Machine-learning estimates, not calculations

compound & functional & remark & work of separation [J/m²] \\
\hline
La(111) on ZnO(10−10) (wurtzite structure) & ML-predicted r²SCAN+rVV10 & this method failed a lab check: a work of adhesion's change between two substrates & 2.1 \\
cubic MgAl2O4(100)/tetragonal LiOH(001) & ML-predicted r²SCAN+rVV10 & - & 0.3 \\
cubic GaN(110)/trigonal CaI2(0001) & ML-predicted r²SCAN+rVV10 & - & 0.2 \\
Ce(111) on BaWO4(101) & ML-predicted r²SCAN+rVV10 & this method failed a lab check: a work of adhesion's change between two substrates & 0.8 \\
tetragonal Zr5Te4(100)/rhombohedral Bi2Te3(0001) & ML-predicted r²SCAN+rVV10 & this method failed a lab check: work of separation & 0.4 \\
rhombohedral BiFeO3(11-20)/cubic Co3O4(110) & ML-predicted r²SCAN+rVV10 & - & 2.3 \\
Pm-3m YbIn(110) on Im-3m Cr(111) & ML-predicted r²SCAN+rVV10 & - & 2.3 \\
Ir(001) on ZrC(110) & ML-predicted r²SCAN+rVV10 & this method has passed no lab check, and failed one on pairs that react & 5.4 \\
cubic BaNbO3(100)/cubic HfRu(110) & ML-predicted r²SCAN+rVV10 & - & 2.3 \\
Hf(0001) on ZrSiO4(101) (zircon structure) & ML-predicted r²SCAN+rVV10 & this method failed a lab check: a work of adhesion's change between two substrates & 2 \\
cubic Nb3Ge(100)/hexagonal Hf(10-10) & ML-predicted r²SCAN+rVV10 & - & 4.5 \\
Ti(0001) on PdCoO2(01−12) & ML-predicted r²SCAN+rVV10 & this method has passed no lab check, and failed one on pairs that react & 4.9 \\
orthorhombic MoGe2(101)/trigonal Ac2O3(0001) & ML-predicted r²SCAN+rVV10 & this method failed a lab check: work of separation & 1.5 \\
cubic TbHg(110)/orthorhombic Ca2Si(011) & ML-predicted r²SCAN+rVV10 & this method failed a lab check: work of separation & 1.5 \\
L12-ordered CuAu3(100)/tetragonal TiSb2(110) & ML-predicted r²SCAN+rVV10 & - & 2.5 \\
hexagonal YGa2(10-11)/A15 Nb3Au(100) & ML-predicted r²SCAN+rVV10 & - & 3.1 \\
tetragonal Zr5Te4(110)/fcc Cu(100) & ML-predicted r²SCAN+rVV10 & - & 1.7 \\
Ir(001) on SrSnO3(001) (orthorhombic perovskite structure) & ML-predicted r²SCAN+rVV10 & this method failed a lab check: a work of adhesion's change between two substrates & 2.6 \\
orthorhombic Au2O3(100)/hexagonal GaN(0001)B & ML-predicted r²SCAN+rVV10 & - & 3.5 \\
cubic HfRu(110)/cubic TiW(111) [bcc (111)] & ML-predicted r²SCAN+rVV10 & - & 4 \\
orthorhombic CrB(010)/trigonal Ge2Sb2Te5(0001) & ML-predicted r²SCAN+rVV10 & this method failed a lab check: work of separation & 2 \\
Pm-3m HfRu(110) on I4mm BaSrTi2O6(100) [perovskite (110)] & ML-predicted r²SCAN+rVV10 & this method failed a lab check: work of separation & 2.4 \\
orthorhombic ZnGeN2(010)/cubic CdSe(110) & ML-predicted r²SCAN+rVV10 & - & 0.7 \\
cubic Sc3InN(110)/hexagonal WN(10-10) & ML-predicted r²SCAN+rVV10 & - & 2.6 \\
P-421m BaSe3(001) on Pnma LaBO3(101) & ML-predicted r²SCAN+rVV10 & - & 0.5 \\
cubic NbO(100)/cubic KZnF3(110) & ML-predicted r²SCAN+rVV10 & this method failed a lab check: work of separation & 1.4 \\
hexagonal AlN(0001)B/hexagonal MoTe2(0001) & ML-predicted r²SCAN+rVV10 & - & 0.6 \\
P4/mmm NbIr(101) on C2/m Ga2O3(100) & ML-predicted r²SCAN+rVV10 & this method failed a lab check: work of separation & 2 \\
anosovite-type Ta3N5(001)/cubic LaAlO3(110) & ML-predicted r²SCAN+rVV10 & - & 1.8 \\
P42/mnm RuO2(100) on C2/m BaBiO3(010) & ML-predicted r²SCAN+rVV10 & this method failed a lab check: work of separation & 1.7 \\
cubic Ta3Al2C(100)/SiO2(001) [P41212] & ML-predicted r²SCAN+rVV10 & this method failed a lab check: work of separation & 2.7 \\
Pt(111) on NiSi(210) & ML-predicted r²SCAN+rVV10 & this method has passed no lab check, and failed one on pairs that react & 4 \\